A H_i center in Sc2GaAlTe6 in No. 11 was studied in an ML model of the study of a defect (r2SCAN, against HSE06's band edges) (remark: further charges may be stable), where its formation energy of the defect with the Fermi level at mid-gap, under growth conditions that favour it equals 1.51 eV.
Sb(0001) on InTaO4(−111) (wolframite structure) was studied in ML-r2SCAN+rVV10 (remark: this method failed a lab check), where its W_sep equals 0.39 J m⁻².
The (001) surface of H2GeCO in I212121 was studied in ML-r2SCAN+rVV10, where its ionization potential equals 6.16 eV.
Within ML-r2SCAN+rVV10, amorphous Nb54Al36Si10 oxide (remark: a learned potential made the glass) is found to have a volumetric mass density of 3.83 g/cm3.
Within ML-r2SCAN+U, scandium oxyfluoride in No. 10 is found to have a bulk modulus B0 of 145 GPa.
Within ML-DFT (r2SCAN), LaSc3Ni8 in I41/acd is found to have an enthalpy of formation of -0.38 eV/atom.
Within ML-DFT (r2SCAN), Sr4V6SbPPd4 in P4/mmm is found to have a modulus of rigidity (G) of 31.5 GPa.
a HfSe3 (001) (P2_1/m)/BaSnO3 (100) (Pm-3m) stack was studied in ML-r2SCAN+rVV10 (remark: this method failed a lab check), where its W_sep equals 0.47 J m⁻².
Within ML-r2SCAN+U, MnP2O4 in P42/mbc is found to have a CBM effective mass of 1.57 m_e.
A H_i center in orthorhombic BTO was studied in an ML model of the study of a defect (r2SCAN, against HSE06's band edges) (remark: further charges may be stable), where its formation energy of the defect with the Fermi level at mid-gap, under growth conditions that favour it equals 0.50 eV.
GdTcO5 in No. 2 was studied in ML-r2SCAN+rVV10 (remark: without LO-TO splitting), where its maximum zone-center phonon frequency (no LO-TO splitting) equals 950 cm⁻¹.
Within ML-r2SCAN with hybrid band edges, amorphous SnSrO3 on 4H-SiC (remark: a learned potential made the glass; this method failed a lab check) is found to have a barrier height for electrons going from 4H-SiC to SnSrO3 of -1.24 eV.